Approximate values from a learned model for materials that may not exist (not simulated directly)

Crystal, Symmetry, Functional, Surface energy γ [J/m2]
orthorhombic MgBaSi (001), Pnma, ML-DFT-r2SCAN, 0.56
rhombohedral ScAg4Ge3Te8 (11-20), R-3m, ML-DFT-r2SCAN, 0.34